Rough figures, taken from calculations and perturbed at random

formula	space group	system	functional	pairing energy for neutral defects (energy cost of separating the pair) [eV]
wurtzite AlN	P6_3mc	Li substituting for Al complexed with Zn substituting for Al	approximate HSE06	0.46